Estimated by a model fitted to DFT

At the ML-predicted r2SCAN+rVV10 level, TaRu (111)/body-centered cubic W (100) shows a work of interfacial separation of 5.65 J m-2.
At the ML-predicted r2SCAN+rVV10 level, hexagonal Co (10-11)/Nb (111) shows a work of interfacial separation of 4.32 J m-2.
According to ML-predicted r2SCAN+rVV10, ZrO2-terminated BaZrO3 (001) with a Mo (110) overlayer (remark: this method failed a lab check: a work of adhesion's change between two substrates) has a work of separation (WoS) of 1.44 J m-2.
According to ML-predicted r2SCAN+rVV10, PbWO4 (101) with a Sn (100) overlayer (remark: this method failed a lab check: a work of adhesion's change between two substrates) has a work of separation (WoS) of 0.37 J m-2.
According to ML-predicted r2SCAN+rVV10, ScNi2 (111)/Pt (110) has a work of interfacial separation of 5.55 J m-2.
At the ML-predicted r2SCAN+rVV10 level, Nb (110)/CoGe2 (201) shows a work of interfacial separation of 3.94 J m-2.
According to ML-predicted r2SCAN+rVV10, TaRu (110)/Hf2Ge (112) has a work of interfacial separation of 3.9 J m-2.
According to ML-predicted r2SCAN+rVV10, P63/mmc V2AlC(10-10) on Fm-3m Xe(111) (remark: this method failed a lab check: work of separation) has a work of interfacial separation of 0.15 J m-2.